Compound & Symmetry & Functional & Shear elastic modulus [GPa] \\
\hline
Hf₂Ge & #62 & ML-r2SCAN & 71 \\
Ba8Zn3Ga12AgRu3 & Pm & ML-r2SCAN & 19.9 \\